Surrogate-model predictions

Fd-3m Si(110) on I41/amd ScVO4(101) | ML-r²SCAN+rVV10 | work of separation 0.97 J/m2
film of cubic TmAu(100) on oP10-CrB4(100) | ML-r²SCAN+rVV10 | work of separation 4.12 J/m2